Estimated by a model fitted to DFT

{"formula": "wurtzite GaN", "case": "pair made of a phosphorus atom occupying a gallium lattice site and a chlorine atom occupying a nitrogen lattice site", "xc": "ML-estimated hybrid DFT (HSE06)", "remark": "shallow levels aren't counted", "transition level above valence band (+2/0) [eV]": 3.02}
{"formula": "3C-SiC", "sg": "F4̄3m, cubic", "case": "pair made of a nitrogen interstitial and a potassium interstitial", "xc": "ML-predicted hybrid DFT (HSE06)", "remark": "shallow levels aren't counted", "transition level above valence band (+2/+1) [eV]": 0.45}
{"formula": "beta-Si₃N₄", "case": "pair made of a nitrogen interstitial and a hydrogen interstitial", "xc": "surrogate hybrid DFT (HSE06)", "remark": "shallow levels aren't counted", "transition level above valence band (+1/0) [eV]": 0.77}
{"formula": "beta-Ga₂O₃", "sg": "C2/m, monoclinic", "case": "pair made of a nitrogen atom occupying an oxygen lattice site and a cadmium atom occupying a gallium lattice site", "xc": "surrogate hybrid DFT (HSE06)", "remark": "shallow levels aren't counted", "transition level above valence band (+3/+2) [eV]": 1.27}
{"formula": "ordered Hf₀.₅Zr₀.₅O₂", "sg": "Pc, monoclinic", "case": "pair made of a potassium interstitial and a nitrogen atom occupying an oxygen lattice site, an ordered alloy", "xc": "ML-predicted hybrid DFT (HSE06)", "remark": "shallow levels aren't counted", "transition level above valence band (+2/0) [eV]": 1.76}
{"formula": "m-HfO₂", "case": "pair made of a scandium atom occupying a hafnium lattice site and a molybdenum atom occupying a hafnium lattice site", "xc": "ML-hybrid DFT (HSE06)", "remark": "shallow levels aren't counted", "transition level above valence band (+2/+1) [eV]": 0.14}
{"formula": "diamond (C)", "case": "pair made of a fluorine interstitial and substitutional silicon", "xc": "ML-estimated hybrid DFT (HSE06)", "remark": "shallow levels aren't counted", "transition level above valence band (0/-1) [eV]": 0.77}
{"formula": "wurtzite AlN", "case": "pair made of a nitrogen-on-aluminum antisite and a gallium atom occupying a nitrogen lattice site", "xc": "ML-predicted hybrid DFT (HSE06)", "remark": "shallow levels aren't counted", "transition level above valence band (-1/-2) [eV]": 3.77}